compound	space group	system	theory	remark	transition level above valence band (0/-1) [eV]
BrGd3O4	Cmcm, orthorhombic	Vac_Br	ML-r2SCAN with HSE06 band edges	further charges may be stable	4.81
MgZrN2 (magnesium zirconium nitride)	R-3m, rhombohedral	Li_Mg	ML-DD-RSH-CAM	further charges may be stable	0.00